Approximate values from a learned model for materials that may not exist (not first-principles results):

Within ML-r2SCAN+rVV10, AuHf₇O₁₆ (P1, #1) is found to have a stiffness coefficient c66 of 104.5 GPa.
Within ML-DFT (r2SCAN), Al₄Ga₃GeSr₂ (P4̄m2, #115) is found to have a stiffness coefficient c66 of 31.4 GPa.
Within ML-DFT (r2SCAN), Hf4CuPt3 (Pm) is found to have a stiffness coefficient c66 of 82.1 GPa.
Within ML-DFT (r2SCAN), InIr₃Mn₁₀Ti₅ (Amm2, #38) is found to have a stiffness coefficient c66 of 77.1 GPa.
Within ML-DFT (r2SCAN), Au₂CaY (P4/mmm, #123) is found to have a stiffness coefficient c66 of 29.7 GPa.
Within ML-r2SCAN+rVV10, C₁₂Cl₄CuF₂Li₁₄N₂ (P2₁/c, #14) is found to have a stiffness coefficient c66 of 24.3 GPa.
C₄FeN₄NiS₄ (I4̄, #82) was studied in ML-DFT (r2SCAN), where its stiffness coefficient c66 equals 9.9 GPa.
F₄NiSn (C2, #5) was studied in ML-r2SCAN+U+rVV10, where its stiffness coefficient c66 equals 24.9 GPa.